Estimates for ideal, clean interfaces

formula & theory & remark & work of separation W$_{sep}$ [J/m²] \\
\hline
tetragonal barium titanate (100) on orthorhombic praseodymium scandate (101) & estimated r2SCAN+rVV10 & - & 2.5 \\
rhombohedral CuRhO$_2$ (01$\bar{1}$2) on cubic lead sulfide (100) & estimated r2SCAN+rVV10 & - & 1.3 \\
P4/mmm TiAl(001) on I-4 Ni3P(101) & estimated r2SCAN+rVV10 & - & 4.7 \\
R-3m Ti5Al2C3(0001) on Pm-3m PrCd(111) & estimated r2SCAN+rVV10 & - & 2.7 \\
rhombohedral nickel(II) sulfide (11$\bar{2}$0) on trigonal Ni$_2$In$_3$ (0001) & estimated r2SCAN+rVV10 & - & 1.6 \\
cubic SrMg (110) on cubic trimolybdenum silicide (110) & estimated r2SCAN+rVV10 & - & 2.3 \\
hexagonal manganese arsenide (10$\bar{1}$0) on hexagonal osmium (10$\bar{1}$1) & estimated r2SCAN+rVV10 & - & 3.5 \\
P63/mmc Zr(10-10) on Fm-3m Pd(100) & estimated r2SCAN+rVV10 & - & 5.4 \\
trigonal Ba$_5$Nb$_4$O$_{15}$ (0001) on rhombohedral MgAl$_2$Se$_4$ (0001) & estimated r2SCAN+rVV10 & - & 0.3 \\
tetragonal dititanium nitride (110) on tetragonal ruthenium dioxide (100) & estimated r2SCAN+rVV10 & - & 6.9 \\
hexagonal cadmium (10$\bar{1}$0) on cubic trinickel silicide (110) & estimated r2SCAN+rVV10 & - & 3.1 \\
calcium (001) bonded to palladium monosilicide (111) & estimated r2SCAN+rVV10 & this method has passed no lab check, and failed one on pairs that react & 2.2 \\
cubic aluminum arsenide (110) on monoclinic Gd$_3$BiO$_3$ (100) & estimated r2SCAN+rVV10 & - & 1.4 \\
Immm V3B4(001) on Pbam PbZrO3(001) & estimated r2SCAN+rVV10 & this method failed a lab check: work of separation & 3.7 \\
Pm-3m TiTc(110) on Fd-3m LaPt2(110) & estimated r2SCAN+rVV10 & - & 3.7 \\
orthorhombic Zr$_2$Se (100) on monoclinic Cu$_6$Sn$_5$ (001) & estimated r2SCAN+rVV10 & - & 1.7 \\
Fm-3m Yb(111) on I4/mcm V5Si3(110) & estimated r2SCAN+rVV10 & - & 2.5 \\
P-6m2 MoP(0001) on I4/mcm Ta2Ni(110) & estimated r2SCAN+rVV10 & - & 5.7 \\
orthorhombic RuAl$_2$ (101) on tetragonal lanthanum copper oxyselenide (101) & estimated r2SCAN+rVV10 & - & 1.4 \\
hexagonal zirconium (0001) on trigonal CaMg$_2$As$_2$ (0001) & estimated r2SCAN+rVV10 & this method failed a lab check: work of separation & 1.5 \\
cubic BaNbO$_3$ (100) on hexagonal Pt$_2$B (0001) & estimated r2SCAN+rVV10 & - & 2.4 \\
P63/mmc V2AlC(0001) on P-3m1 BaMg2P2(0001) & estimated r2SCAN+rVV10 & this method failed a lab check: work of separation & 2.4 \\
tetragonal Nb$_{21}$S$_8$ (100) on cubic copper (111) & estimated r2SCAN+rVV10 & - & 2.8 \\
monoclinic titanium monoxide (001) on hexagonal zinc (0001) & estimated r2SCAN+rVV10 & - & 1.8 \\